# Approximate values from a learned model (not calculations)

Q: What does ML-r2SCAN give for Ni4MnZr (F-43m)?
A: The max. atomic moment is 4.0 Bohr magnetons.

Q: What does ML-r²SCAN+rVV10 give for NiGe2Se3 (P4/mmm)?
A: The max. atomic moment is 1.01 Bohr magnetons.

Task: estimate the ML-r2SCAN result for MnPt3Rh2Pb3O10 (P3m1).
Answer: max. atomic moment 3.76 Bohr magnetons

Q: What does ML-r2SCAN give for ZnCdNiO3 (P21/m)?
A: The max. atomic moment is 1.54 Bohr magnetons.

Q: What does ML-r2SCAN give for VNb8Nd7O32 (C2) (remark: 4f moments left out)?
A: The max. atomic moment is 1.48 Bohr magnetons.

Q: What does ML-r2SCAN give for SnBa2Ru2Sb (P4mm)?
A: The max. atomic moment is 0.134 Bohr magnetons.

Task: estimate the ML-r²SCAN+U result for Ni16Mg15SrO32 (Fmm2).
Answer: max. atomic moment 1.68 Bohr magnetons

Task: estimate the ML-HSE06 result for FeVH2O6 (R3).
Answer: max. atomic moment 4.0 Bohr magnetons